| Compound | Symmetry | Functional | Bulk modulus [GPa] |
|---|---|---|---|
| LiMg4Cu4GeSb3 | Pmm2 | ML-r2SCAN+rVV10 | 74 |
| BaCr2ReO6 | P6_322 | ML-r2SCAN+U | 106 |